Machine-learning estimates, not calculations

ML-predicted r2SCAN+rVV10 predicts that a film of cubic LuMg (111) on orthorhombic Cs2P3 (001) (remark: this method failed a lab check: work of separation) has a work of separation (WoS) of 0.26 J/m^2. ML-predicted r2SCAN+rVV10 predicts that a film of body-centered cubic W (100) on orthorhombic SrSn (001) has a work of separation (WoS) of 2.33 J/m^2. ML-predicted r2SCAN+rVV10 predicts that a film of tetragonal ZrAl3 (001) on B1 NdSb (100) has a work of separation (WoS) of 1.46 J/m^2. ML-predicted r2SCAN+rVV10 predicts that Cmcm Fe3Al2Si4(001) on Fm-3m Al(100) has a work of separation (WoS) of 2.95 J/m^2. ML-predicted r2SCAN+rVV10 predicts that a film of tetragonal TaAs (103) on FeB-type ZrGe (001) has a work of separation (WoS) of 1.93 J/m^2. ML-predicted r2SCAN+rVV10 gives a film of orthorhombic GdAlO3 (110) on α-GaGeTe (0001) a work of separation (WoS) of 0.34 J/m^2. ML-predicted r2SCAN+rVV10 predicts that Pm-3m TmTl(100) on Ibam SiS2(110) (remark: this method failed a lab check: work of separation) has a work of separation (WoS) of 2.03 J/m^2. ML-predicted r2SCAN+rVV10 predicts that a film of Cu3Au-type VIr3 (111) on rhombohedral ScCl3 (0001) (remark: this method failed a lab check: work of separation) has a work of separation (WoS) of 0.32 J/m^2. ML-predicted r2SCAN+rVV10 predicts that a film of MgCu2-type YPt2 (110) on rhombohedral KLaO2 (10-14) (remark: this method failed a lab check: work of separation) has a work of separation (WoS) of 1.19 J/m^2. ML-predicted r2SCAN+rVV10 predicts that a film of tetragonal MgAs4 (101) on tetragonal SrTiN2 (001) has a work of separation (WoS) of 0.82 J/m^2. ML-predicted r2SCAN+rVV10 gives Im-3m W(100) on Pm-3n V3Sn(100) a work of separation (WoS) of 5.75 J/m^2. ML-predicted r2SCAN+rVV10 gives a film of orthorhombic Cr3C2 (001) on spinel ZnRh2O4 (100) (remark: this method failed a lab check: work of separation) a work of separation (WoS) of 4.03 J/m^2.